{"formula": "KTbS2", "sg": "R-3m, no. 166", "xc": "ML-r²SCAN+rVV10", "remark": "4f levels left out", "predicted dE_g^dir/d ln V [eV]": 1.80}